Values estimated by a neural network for materials that may not exist (not calculations):

[ML-r2SCAN shifted to the HSE06 gap] Ba4BiInTi4O15 (Cmmm): refractive index at long wavelengths = 2.29
[ML-r2SCAN+rVV10 shifted to the HSE06 gap] C11H14BCoF4 (#9): refractive index at long wavelengths = 1.71